Estimates for ideal, clean interfaces

Formula	Theory	Remark	W_sep [J/m²]
I-42d CaGeN2(110) on Immm RbO(011)	ML-r2SCAN+rVV10	-	0.47
Cmmm Ta5B6(010) on Im-3m Cr(111)	ML-r2SCAN+rVV10	-	4.88
orthorhombic ZrSi2(010)/orthorhombic Pd7Se4(010) interface	ML-r2SCAN+rVV10	-	3.78
tetragonal NbRu(101)/hexagonal Mg(10-10) interface	ML-r2SCAN+rVV10	-	2.73
P63/m Nb3S4(10-10) on Pnma LaYO3(100)	ML-r2SCAN+rVV10	this method failed a lab check: work of separation	1.34
hexagonal Y5Ge3(10-10)/W(110) [Im-3m] interface	ML-r2SCAN+rVV10	-	3.58
cubic TlBr(100)/SiO2(001) [I-42d] interface	ML-r2SCAN+rVV10	-	0.49
cubic YPt3(110)/trigonal SnSe2(0001) interface	ML-r2SCAN+rVV10	this method failed a lab check: work of separation	1.88
cubic Ta(111)/trigonal CaO2H2(0001) interface	ML-r2SCAN+rVV10	this method failed a lab check: work of separation	1.03
tetragonal CuAl2(101)/cubic LiTl(110) interface	ML-r2SCAN+rVV10	-	1.49
P63/mmc Ru(10-11) on Pnnm RuSb2(110)	ML-r2SCAN+rVV10	this method failed a lab check: work of separation	2.71
tetragonal InGaP2(100) [zincblende (110)]/cubic PbTe(110) interface	ML-r2SCAN+rVV10	-	0.47
tetragonal BaTe2(112)/cubic VFeSb(110) interface	ML-r2SCAN+rVV10	-	2.02
cubic CoGa(111)/hexagonal Pd2Ge(10-10) interface	ML-r2SCAN+rVV10	-	3.54
hexagonal Ni3N(10-11)/tetragonal CoSn2(101) interface	ML-r2SCAN+rVV10	-	3.4
tetragonal MnPd(101)/hexagonal Zr5Si3(10-10) interface	ML-r2SCAN+rVV10	-	3.47
tetragonal Nb3Si(100)/cubic Mo3Ga(100) interface	ML-r2SCAN+rVV10	-	5.42
P-3m1 Ba5Nb4O15(0001) on C2/c Nb2O5(100)	ML-r2SCAN+rVV10	-	0.65
Pm-3m ScRh3(100) on Fm-3m Ag(100)	ML-r2SCAN+rVV10	-	3.03
La(001)/scheelite-type CaMoO4(112) stack	ML-r2SCAN+rVV10	this method failed a lab check: a work of adhesion's change between two substrates	1.7
Pmmn Cu3Al(021) on Pm-3m Pd3Sn(100)	ML-r2SCAN+rVV10	-	3.52
Li(110)/ZrO2(101) (tetragonal zirconia type) stack	ML-r2SCAN+rVV10	this method failed a lab check: a work of adhesion's change between two substrates	1.33
hexagonal Ru(0001)/cubic Rb2PtCl6(111) interface	ML-r2SCAN+rVV10	this method failed a lab check: work of separation	0.87
trigonal Co2AlSi2(11-20)/tetragonal CdZnTe2(001) [zincblende (100)] interface	ML-r2SCAN+rVV10	this method failed a lab check: work of separation	0.91